# A fitted model's guesses for known or invented materials (not calculations)

[ML-r²SCAN+rVV10] H2O4S [P21]: F_vib(50 K) = 157.5 meV atom⁻¹
[ML-r2SCAN] B2C2LaPd3 [Immm]: bulk modulus under hydrostatic loading = 170 GPa
[ML-r2SCAN] Cu2AuZn3 [P4/mmm]: interband contribution to ε2 at 0.75 eV = 23.5
[ML-r2SCAN] C12Cl2F17NO4 [P-1]: r2SCAN-calculated gap in the absence of spin-orbit effects = 3.17 eV
[ML-r2SCAN] Au3Ge2Rh [I4/mmm]: DOS at EF = 0.376 per eV per atom
[ML-r2SCAN] AgAuSc2 [P4mm]: R(550 nm) = 46.5 %
[ML-r²SCAN+rVV10] PW [Pnma]: mean atomic volume = 14.7 Å^3/atom
[ML-r2SCAN] TaTi15Si6Ge [Cmc21]: mean atomic volume = 15.6 Å^3/atom
[ML-r²SCAN+U shifted to the HSE06 gap] FeO7Sr3V [Fmmm]: RI (long-wavelength limit) = 2.24
[ML-HSEsol] AgBaInSe3 [P21]: estimated direct band gap = 1.75 eV
[ML-r²SCAN+rVV10] orthorhombic AuSn4(010)/TiO2(112) (I41/amd): interface dipole potential = -1.11 eV
[ML-r²SCAN shifted to the HSE06 gap with spin–orbit coupling] FrICl2 [R-3m]: birefringence value (Δn) at λ = 589 nm = 0.77
[ML-r²SCAN+U] CsK2MnMo4O10 [Pca21]: electron density-of-states effective mass = 6.5 m_0
[ML-r2SCAN] AsIrPb2Pt2Ti6Y5 [P4mm]: logarithmic derivative of the magnetic moment with respect to volume = 2.40
[ML-r2SCAN] Pu4AsS5 [C2/m]: best-axis ρλ = 68.2 ×10⁻¹⁶ Ω m²
[ML-r²SCAN+rVV10] a-Zr0.58La0.29Al0.13O1.79 (remark: a learned potential made the glass): average bond length = 2.222 Å
[ML-r²SCAN+rVV10] La2S5 [Cmcm]: elastic tensor component C12 = 35 GPa
[ML-r2SCAN] Al2CoCu9 [P4/mmm]: DOS at EF = 0.337 per eV per atom
[ML-r2SCAN] NTi3Zn3 [P21/c]: R(550 nm) = 50.5 %
[ML-r2SCAN] In21Nb10Pr4 [I4mm]: RMS Fermi velocity = 2.87 ×10⁵ m/s
[ML-r²SCAN shifted to the HSE06 gap] Cl4Cs2Mg [I41/acd]: RI (long-wavelength limit) = 1.65
[ML-r²SCAN+rVV10] Cu2Ni3S4 [R3m]: Fermi-level spin polarization = 4 %
[ML-r2SCAN] B12Co9Ho4La2Ni3 [P4/mmm]: real part of the dielectric constant at a wavelength of 633 nm = 0.5
[ML-r²SCAN+rVV10] BeCl2F2Pb [P-1]: hole density-of-states effective mass = 4.1 m_0